ML estimates for materials that may not exist.

ML-r2SCAN+U run on MgCu4O3 (Pmm2, No. 25) finished: effective mass of electrons = 0.83 mₑ
ML-DFT-r2SCAN run on amorphous SiO2/HfO2 with an oxide layer of 75% Ca and 25% Ba (remark: a learned potential made the glass; this method failed a lab check; the HfO2 is largely crystalline) finished: ΔVt = -1.045 V
ML-DFT-r2SCAN run on amorphous GeSiSe (atomic ratio Ge:Si:Se = 19:52:29) (remark: a learned potential made the glass) finished: static dielectric constant = 13.0
ML-r2SCAN+rVV10 run on Fm-3m Au(111) on P63/mmc Hf2S(0001) (remark: this method failed a lab check) finished: ideal work of separation = 4.23 J m-2
ML-r2SCAN+rVV10 run on PuBi2Fr2S6 (C2/m, No. 12) finished: hole effective mass = 1.71 mₑ
ML-r2SCAN+rVV10 run on La4ScB3Se7S7 (P-3), (0001) surface finished: ionisation energy = 6.13 eV
ML-DFT-HSE06 run on YF3 (P63/m, No. 176), substitutional Ti on the Y site (remark: further charges may be stable) finished: (+1/0) CTL above the VBM = 4.47 eV
ML-DFT-HSE06 run on BeB4O7 (C2/c, No. 15) finished: ε∞ = 2.91
ML-DFT-r2SCAN run on crystalline Ti3AlN4/a-ZrO2 interface (remark: a learned potential made the glass) finished: work per unit area to separate the interface without relaxation = 2.24 J m-2
ML-r2SCAN+rVV10 run on TiZrPuO6 (P21/m, No. 11) finished: incompressibility = 185 GPa
ML-r2SCAN+rVV10 with HSE06 band edges run on Pa3ZnCo3Cu4Te11 (R3m), Cu on Te's site, in the growth that favours it most (remark: further charges may be stable) finished: defect formation energy with EF halfway between the VBM and CBM = 2.33 eV
ML-DFT-r2SCAN run on Y3ONTe2 (C2/m), at 300 K finished: kL (no isotope scattering) = 3.3 W m-1 K-1
ML-DFT-r2SCAN run on Co2VHf2N5(111) slab (Fd-3m, No. 227) finished: vacuum work function = 3.98 eV
ML-DFT-r2SCAN run on Au2Pt2RuAlTa2 (Pmmm, No. 47) finished: heat of formation = -0.44 eV per atom
ML-r2SCAN+rVV10 with HSE06 band edges run on rutile-type TiO2 (101)/Zr (0001) interface finished: Ec − EF at the interface = 0.38 eV
ML-r2SCAN+D3 run on amorphous As11Ga7Se57S25 (remark: a learned potential made the glass) finished: per-atom formation energy = -0.04 eV per atom
ML-DFT-r2SCAN run on TiLiBa21NO28 (Pmmn, No. 59) (remark: without LO-TO splitting) finished: ω_max(Γ) = 846 cm^-1
ML-r2SCAN with HSE06 band edges run on CuS2 on Si(001), with segregated S (remark: this method failed a lab check) finished: Ec − EF at the interface = 0.14 eV
ML-RPBE run on AlMnZn2(112) slab (I4/mmm, No. 139) finished: adsorption energy of OH calculated with the RPBE functional = -0.37 eV
ML-r2SCAN+rVV10 run on amorphous Ca–Si–O–N (25.8 at.% Ca, 19.5 at.% Si, 34.5 at.% O and 20.2 at.% N) (remark: a learned potential made the glass) finished: elastic modulus = 96 GPa
ML-r2SCAN+rVV10 run on InLa2K3Se6 (P-6, No. 174) finished: hole effective mass = 2.01 mₑ
ML-DFT-r2SCAN run on C14H12CdO7 (Ima2, No. 46), temp. 300 K finished: kL (no isotope scattering) = 1.19 W m-1 K-1
ML-DFT-r2SCAN run on La3Na3Te2O12 (Ia-3d, No. 230), temperature: 300 finished: average lattice thermal conductivity κL at 300 K without isotope scattering (Boltzmann transport equation, r2SCAN) = 3.17 W m-1 K-1
ML-r2SCAN+rVV10 run on orthorhombic Sc2S3 (111) on hexagonal CuAlO2 (10-10) (remark: this method failed a lab check) finished: ideal work of separation = 0.63 J m-2
ML-DFT-r2SCAN run on crystalline Zr3Ti/a-Al2O3 interface (remark: a learned potential made the glass; this method failed a lab check) finished: EWF = 3.61 eV
an ML model of a dielectric-dependent hybrid+SOC run on LaAl0.5Sc0.5O3–La0.5Bi0.5ScO3 heterointerface on BaHf0.25Ti0.75O3(001) (remark: this method failed a lab check) finished: barrier height for electrons going from LaAl0.5Sc0.5O3 to La0.5Bi0.5ScO3 = -1.50 eV
ML-DFT-r2SCAN run on amorphous SiO2/HfO2 interface modified by an oxide layer of 50 at.% Ti and 50 at.% In on a cation basis (remark: a learned potential made the glass; this method failed a lab check; the HfO2 is largely crystalline) finished: ΔVt = -0.095 V
ML-r2SCAN+D4 run on thiospinel V2CuS4 finished: incompressibility = 100 GPa
ML-DFT-r2SCAN run on CuIrNb (P6/mmm, No. 191) finished: predicted E_gap = 0.00 eV
ML-DFT-r2SCAN run on CaGa2GeN4 (I-42m) finished: predicted E_gap = 2.18 eV
ML-HSE06+SOC run on In0.3125Ga0.6875As/Al0.4375Ga0.5625As0.8125Sb0.1875 on GaAs(001) (remark: this method failed a lab check) finished: barrier height for holes going from In0.3125Ga0.6875As to Al0.4375Ga0.5625As0.8125Sb0.1875 = 0.04 eV
ML-r2SCAN+U run on Cr3YSr2O8 (P4/mmm, No. 123) finished: G-modulus = 89 GPa